NaCl-type NdTe(100) on a cubic GaSb(100) substrate by ML-r2SCAN+rVV10 => shortest distance across 3.03 Å
Cu2TaBi (No. 123) by ML-r2SCAN => largest atomic moment 0.329 μB
Ba3V2Sb4 (C2/m) by ML-r2SCAN => density 5.45 g/cm³
NaGaSe2 (I4/mcm) by ML-r2SCAN+rVV10 => isochoric specific heat at 298 K 0.379 J/(g K)